Machine-learning estimates for materials that may not exist (not first-principles results):

Calculations on glassy Sn–Ga–Al–O (17.9 at.% Sn, 12.4 at.% Ga, 6.2 at.% Al and 63.6 at.% O) with ML-r2SCAN+rVV10 (remark: a learned potential made the glass) yield an E_form of -2.0 eV atom⁻¹. With ML-r2SCAN+rVV10 with HSE06 band edges, we obtain for a film of rhombohedral NiS(02-21) on trigonal Pr2O2S(0001), coincidence cell 3 (remark: this method failed a lab check; 4f levels left out) an electron barrier height of 2.3 eV. With ML-DFT-r2SCAN, we obtain for the (100) monoclinic BaO3Se surface (P21/m) (from the bulk band edges) an E_vac − E_VBM of 5.7 eV. Calculations on orthorhombic O5V2 (Pmmn) with ML-DFT-r2SCAN yield an optical permittivity ε_opt of 5.1. With ML-r2SCAN+rVV10, we obtain for glassy Si–Ca–Hf–O (22 at.% Si, 8.3 at.% Ca, 5.8 at.% Hf and 63.9 at.% O) (remark: a learned potential made the glass) a modulus of elasticity of 76 GPa. Calculations on the (10-10) trigonal CN2O2Y2 surface (P-3m1) (from the bulk band edges) with ML-DFT-r2SCAN yield an E_vac − E_VBM of 6.0 eV. With ML-DFT-r2SCAN, we obtain for the (201) cubic MnSi surface (P213) a C adsorption energy (r2SCAN) of 2.4 eV. With ML-DFT-r2SCAN, we obtain for V5TiIr6 (Immm) a plasma frequency ωp of 3.5 eV. With ML-HSE06 with spin-orbit coupling, we obtain for monoclinic BaO5Tl8 (P2/m) an estimated energy gap of 1.0 eV. Calculations on hexagonal Ag3Ca3Ga2Si (P-62m) with ML-DFT-HSE06 yield an estimated energy gap of 0.0 eV. Calculations on Mo2TiB2 (Immm) with ML-DFT-r2SCAN yield a ΔHf of -0.6 eV atom⁻¹. Calculations on a dilute Ti solute in Cr (Im-3m) with ML-DFT-r2SCAN yield a solution energy relative to the elemental solute of 0.4 eV. Calculations on monoclinic C8H5WNO2Se (P21/m) with ML-r2SCAN+rVV10 yield a bulk modulus K of 13 GPa. Calculations on C14H15BrO (P21) with ML-r2SCAN+rVV10 yield a ΔHf of -0.1 eV atom⁻¹. Calculations on the In0.0625Al0.9375As0.6875P0.3125/In0.125Ga0.875As0.4375P0.5625 heterojunction on a (110) Ge substrate with ML-HSE06 + SOC (remark: this method failed a lab check) yield a valence band offset of the first layer with respect to the second layer of -0.4 eV. Calculations on the In0.625Al0.375As0.75Sb0.25/CdSe heterojunction on a (001) Al0.125Ga0.875Sb substrate with ML-HSE06 + SOC (remark: this method failed a lab check) yield a valence band offset of the first layer with respect to the second layer of 0.9 eV. Calculations on glassy B–Hf–O–N (21.5 at.% B, 19.8 at.% Hf, 32.3 at.% O and 26.4 at.% N) with ML-DFT-r2SCAN (remark: a learned potential made the glass) yield a total dielectric constant (electronic + ionic) of 14. With an ML model of the study of adsorption in HSE06+D4 (starting from r2SCAN's structures), we obtain for the (01-11) trigonal Fe2In3 surface (P-3m1) a sulfur adsorption energy E_ads at the HSE06-D4 level of -1.5 eV. With ML-r2SCAN+rVV10, we obtain for amorphous Cr66Hf34 oxide (remark: a learned potential made the glass) a modulus of elasticity of 62 GPa. Calculations on the KNbO3/Bi0.5Y0.5ScO3 heterojunction on a (001) Ca0.5Pb0.5SnO3 substrate with an ML model of a dielectric-dependent hybrid + SOC (remark: this method failed a lab check) yield a conduction band offset of the second layer with respect to the first layer of 2.0 eV. With ML-r2SCAN with HSE06 band edges, we obtain for ZrGa in contact with Ge(001) (remark: this method failed a lab check) an electron barrier height of 0.5 eV. Calculations on triclinic AlCaLiMgO4 (P-1) with ML-DFT-r2SCAN yield a r2SCAN-calculated ε_inf of 3.0. Calculations on the (131) orthorhombic GeIr2O6 surface (Cmmm) with ML-DFT-r2SCAN yield a surface formation energy of 1.6 J/m^2. Calculations on glassy NbTiAsSe (atomic ratio Nb:Ti:As:Se = 73:11:11:5) with ML-r2SCAN+rVV10 (remark: a learned potential made the glass) yield a modulus of elasticity of 123 GPa. Calculations on S migration by the interstitial mechanism in CaYCuSeS2 (Cmcm) (path: the easiest) with ML-r2SCAN+rVV10 on a learned potential's paths yield an E_mig of 0.5 eV. With ML-r2SCAN+rVV10, we obtain for the (110) monoclinic ordered LiAlTe0.5Se0.5S surface (C2/c) an E_vac − E_VBM of 5.9 eV. With ML-r2SCAN with HSE06 band edges, we obtain for a vacancy on the O sublattice (V_O) in trigonal ordered Cs1.5K0.5SeO3 (P-3m1) (in the growth that favours it most) (remark: further charges may be stable) a defect formation energy with EF halfway between the VBM and CBM of 1.0 eV. With an ML model of a dielectric-dependent hybrid + SOC, we obtain for LaGa0.75Sc0.25O3/Ba0.5Pb0.5Hf0.75Ge0.25O3 on PbHfO3(001) (remark: this method failed a lab check) a conduction band offset of the second layer with respect to the first layer of -1.2 eV. Calculations on the β-Ga1.75Al0.25O3/β-Sc2O3 heterojunction on a (−201) β-Al1.25In0.5Ga0.25O3 substrate with an ML model of a dielectric-dependent hybrid + SOC (remark: this method failed a lab check) yield a conduction band offset of the second layer with respect to the first layer of 1.2 eV. Calculations on tetragonal GeNb2 (I4/mcm) with ML-DFT-PBEsol yield an electrical resistivity at 300 K of 52 micro-ohm cm. With ML-DFT-HSE06, we obtain for a S atom occupying an As lattice site (S_As) in triclinic AlAs2K3 (P-1) (remark: further charges may be stable) a transition level ε(+1/0) measured from the VBM of 1.1 eV. Calculations on the (010) monoclinic Mg3N4Tc surface (P2/c) with an ML model of the study of adsorption in HSE06+D4 (starting from r2SCAN's structures) yield an E_ads of OH (HSE06+D4) of -0.3 eV.